Estimates for ideal, clean interfaces

Task: estimate the ML-estimated r2SCAN+rVV10 result for cubic ScSb(100) on a tetragonal BaCu$_2$O$_2$(101) substrate (remark: this method failed a lab check: work of separation).
Answer: work of separation per unit area 0.7 J m-2

Q: What does ML-estimated r2SCAN+rVV10 give for cubic ScB$_{12}$(100) on a scheelite CaWO$_4$(001) substrate (remark: this method failed a lab check: work of separation)?
A: The work of separation per unit area is 1.39 J m-2.

Task: estimate the ML-estimated r2SCAN+rVV10 result for orthorhombic Co$_2$Si(001) on a hexagonal Mn$_5$Ge$_3$(10$\bar{1}$0) substrate.
Answer: work of separation per unit area 3.14 J m-2

Q: What does ML-estimated r2SCAN+rVV10 give for rock-salt NdS(100) on a hexagonal Ni$_3$N(0001) substrate?
A: The work of separation per unit area is 2.58 J m-2.